Surrogate-model predictions

[ML-r2SCAN] SiC (F-43m), vacancy-mediated Co_C (V_C partner), q = 0, 3C: diffusion barrier = 4.65 eV